Rough figures, taken from calculations and perturbed at random

{"formula": "SiC", "case": "P in interstitial configuration in the +3 charge state, 3C", "xc": "approximate HSE06", "remark": "In r2SCAN a form with the displaced host atom further from the guest, or the host further rearranged, lies up to 0.5 eV below the lowest compact form", "migration energy (in all three dimensions) [eV]": 1.77}
{"formula": "monoclinic HfO2", "case": "substitutional sulfur on the oxygen sublattice next to a Ti_Hf substitution", "xc": "approximate HSE06", "stabilization energy of the pair in S_O(+2) + Ti_Hf(0) → S_O–Ti_Hf(+2) [eV]": 1.01}